Machine-learning estimates, not calculations

* 4H-SiC, nearest-neighbor pair of platinum at a carbon site and germanium in place of one silicon atom: ML-estimated HSE06 energy lowering upon pairing, Ge_Si(0) + Pt_C(+1) → Ge_Si–Pt_C(+1) 0.2 eV
* monoclinic HfO2, one C atom in place of a host O atom adjacent to one Mo atom in place of a host Hf atom: ML-estimated HSE06 charge-conserving binding energy for C_O(-2) + Mo_Hf(+1) → C_O–Mo_Hf(-1) 2 eV
* diamond cubic Si [Fd-3m], Pt_Si-Ti_Si pair: estimated HSE06 energy released by the reaction Pt_Si(+1) + Ti_Si(0) → Pt_Si–Ti_Si(+1) 0.51 eV